Rough figures, taken from calculations and perturbed at random.

Density functional theory with approximate r2SCAN meta-GGA puts the segregation energy at the deepest site for antimony in tungsten at 400 K at -2.4 eV.
For S substituted for Ge in an amorphous Ti0.50(Si,Ge)0.50 contact layer on Si0.5Ge0.5 (wide sample 3, site 8, 4 Ti and 2 Ge neighbors), the shift of the electron barrier expected from approximate r2SCAN (VASP, relaxed, force limit: 0.01) is 0.1 eV.
Entry for the V_La–Zr_La complex in A-type La2O3 (remark: the host may rearrange around Zr_La–v_La(0); a level of Zr_La(0) may be missing; the host may rearrange around v_La(0)): approximate HSE06 hybrid DFT binding energy (positive if they attract) (between neutral defects) = about 4.53 eV.
Applied to the N_Ge–C_Ge complex in Ge, approximate HSE06 hybrid DFT gives the binding energy (positive if they attract) (C_Ge(0) + N_Ge(-1) + e⁻ → C_Ge–N_Ge(-2)) as 0.80 eV.
The short answer is that the approximate r2SCAN+rVV10 with HSE06 band edges hole barrier from the lower sheet into the upper for a SnS/GeS van der Waals heterostructure (remark: this method failed a lab check: barrier for holes) is -0.08 eV.
When pyrite-type PdAs2 (100) on monoclinic ZrTe3 (001) is treated with approximate r2SCAN+rVV10, the work of separation is about 0.21 J/m².
Next is Li_i diffusion in fluorite-type CaF2 (Fm-3m, charge state +1), where approximate HSE06 hybrid DFT puts the migration barrier (in all three dimensions) at 1.38 eV.
With the approximate r2SCAN meta-GGA functional, the activation energy of diffusion for the Ga–vacancy pair moving on the Rh sublattice in Rh works out to about 3.11 eV.
